Sc2In3Ti6S16 (R3m, no. 160)
functional: ML-r²SCANh
ε(0): 17.5

Tl2PuTa3O12 (R-3m, no. 166)
functional: ML-r2SCAN
ε(0): 74

Y3ScO6 (Ia-3, no. 206)
functional: ML-r2SCAN
ε(0): 14.3

CsLaTe4 (P4/nbm, no. 125)
functional: ML-r²SCAN+rVV10 and PBEsol
ε(0): 13.1